These calculated values have been blurred a little, so none is exact.

If you need the pair binding energy (positive if bound) for n-type limit, EF = Ec for N replacing O complexed with F replacing O in monoclinic HfO2, approximate hybrid DFT (HSE06) gives 0.23 eV.
The ΔE_seg (bulk reference) for the S-doped a-Ti0.50Si0.50/Si contact (sample 8, dopant on Si site 13 in the film, coordination 6 Ti + 1 Si), according to approximate HSE06 + spin-orbit coupling, is about -2.7 eV.
Our approximate hybrid DFT (HSE06) estimate of the pair binding energy (positive if bound) for Fermi level at the host's own trapped hole's level for Y on Hf's site next to interstitial Li in monoclinic HfO2 (P21/c) (remark: the host may rearrange around Y_Hf(+1)) is -0.29 eV.
For the 2D heterostructure Mo0.5W0.5Se2/MoTe2 (remark: this method failed a lab check: barrier for holes), the approximate r²SCAN+rVV10 with HSE06 band edges valence band offset of MoTe2 with respect to Mo0.5W0.5Se2 is 0.7 eV.
